# Estimates from a network trained on simulations for known or invented materials (not calculations)

Crystal; Method; Remark; Valence offset (film less substrate) [eV]
AlN(10-10)/cubic ZnS(110) heterojunction; ML-r2SCAN+rVV10 with HSE06 band edges; -; -1.0
I4/mcm BaTe2(100) on R-3m KLuS2(0001); ML-r2SCAN+rVV10 with HSE06 band edges; -; -0.4
YAlO3(001)/FeP2(101) heterojunction; ML-r2SCAN+rVV10 with HSE06 band edges; -; -3.1
PaOBr3(10-1)/ZnSnO3(11-20) heterojunction; ML-r2SCAN+rVV10 with HSE06 band edges; -; 1.1
Fm-3m NiO(100) on I-42d CuGaS2(101); ML-r2SCAN+rVV10 with HSE06 band edges; -; -0.7
MnSe(100)/SiC(110) (F-43m) heterojunction; ML-r2SCAN+rVV10 with HSE06 band edges; -; 0.7
La2O2Se(0001)/InGaAs2(100) [zincblende (110)] heterojunction; ML-r2SCAN+rVV10 with HSE06 band edges; -; -1.1
BaMg2P2(0001)/Ho2O2S(0001) (P-3m1) heterojunction; ML-r2SCAN+rVV10 with HSE06 band edges; 4f levels left out; 1.7
BaSiN2(010)/hexagonal MoTe2(0001) heterojunction; ML-r2SCAN+rVV10 with HSE06 band edges; -; 0.5
rhombohedral GeTe(11-20)/CaNb2O4(010) heterojunction; ML-r2SCAN+rVV10 with HSE06 band edges; -; -0.3
P-3m1 La2O3(01-11) on P4/nmm Ba2OTe(001), fit 2; ML-r2SCAN+rVV10 with HSE06 band edges; -; -1.8
InGaSb2(100) [zincblende (110)]/RbLaO2(10-14) heterojunction; ML-r2SCAN+rVV10 with HSE06 band edges; -; 1.9